Within ML-r2SCAN+rVV10, a-Ga53S28Sr12Si7 (remark: a learned potential made the glass) is found to have a per-atom formation energy of -0.59 eV per atom.